crystal, space group, case, theory, remark, result
MgInSiN3, "P42nm, tetragonal", (110) facet, ML-r2SCAN meta-GGA, -, ionization energy 4.82 eV
Mg12Si4SnGe5, "C2/m, monoclinic", -, ML-r2SCAN meta-GGA, without LO-TO splitting, top optical phonon 378 cm-1
Si0.67B0.21Sr0.12O0.762N0.676 glass, -, -, ML-r²SCAN+rVV10, a learned potential made the glass, Young's modulus 107 GPa
Mn4Se2S3, "C2/m, monoclinic", (31-2) facet, ML-r2SCAN meta-GGA, -, work function 5.08 eV
AgTaO3/Sr0.5Pb0.5Sn0.5Ge0.5O3 heterostructure on a (001) SrTiO3 substrate, -, -, an ML model of a dielectric-dependent hybrid+SOC, this method failed a lab check, hole barrier from the first layer into the second -0.06 eV
Cs2RuF8, "C2/m, monoclinic", -, ML-r2SCAN meta-GGA, -, mean electron mass 30 m_e
CuInGeS4, "I-4, tetragonal", "neutral point defect V_S, in the sulfur-rich limit", ML-HSE06 hybrid DFT, -, defect formation energy 1.98 eV
Li4MgHf15N20, "Immm, orthorhombic", -, ML-r2SCAN meta-GGA, -, estimated band gap 0.00 eV
CsReO4 (cesium perrhenate), "Pbcn, orthorhombic", (010) facet, ML-r²SCAN+rVV10, -, ionization energy 7.61 eV
Na2Pt(CN)4, "Imma, orthorhombic", -, ML-DD-r²SCANH with spin-orbit coupling, -, estimated band gap 5.11 eV
BaNi(PO4)2, "C2/m, monoclinic", -, ML-HSE06 hybrid DFT, -, estimated band gap 2.12 eV
ScSi3Ag3O9, P21/c, -, ML-PBE0, without LO-TO splitting, top optical phonon 1097 cm-1
TlSeS2, P1, -, ML-r²SCAN+rVV10, -, energy of formation -0.11 eV/atom
ZnIn2S4 (ZIS), "Fd-3m, cubic", "(110) facet, from the bulk band edges", ML-r2SCAN meta-GGA, -, ionization energy 6.94 eV
AcLa2Y2In2Ni, P42/mmc, -, ML-r2SCAN meta-GGA, -, estimated band gap 0.00 eV
NaZn2GaSe4, "P-1, triclinic", -, ML-HSE06+SOC, -, hole mass 0.84 m_e
"amorphous SiO2/HfO2 with a mixed-oxide dipole layer (75% Ac, 25% Ra)", -, -, ML-r2SCAN meta-GGA, a learned potential made the glass; this method failed a lab check; the HfO2 is largely crystalline, threshold shift -0.740 V
Pt6Al5, P21/m, (100) surface, ML-RPBE, -, adsorption energy of H by RPBE -0.24 eV
83TiO2-17SrO glass (mol%), -, -, ML-r²SCAN+rVV10, a learned potential made the glass, formation energy -3.36 eV/atom
ZrPd2In, "Fm-3m, cubic", "neutral point defect V_Zr, in the zirconium-rich limit", ML-r2SCAN meta-GGA, -, defect formation energy 2.04 eV
Nd5Ge3C, "P63/mcm, hexagonal", -, ML-r2SCAN meta-GGA, -, energy of formation -0.73 eV/atom
Cd4SeS3, "Pmn21, orthorhombic", "point defect He_i, at the defect's most favorable μ limit", ML-r²SCAN+rVV10 with HSE06 band edges, further charges may be stable, formation energy with Fermi level in mid gap 0.85 eV
YSe on In2AsP(110), -, -, ML-r²SCAN with HSE06 band edges, this method failed a lab check, electron barrier -0.09 eV
Ba2Ra4Mn3Ru3O18, Fm-3m, at 300 K, ML-r²SCAN+U, -, isotopically pure lattice thermal conductivity 3.5 W/(m K)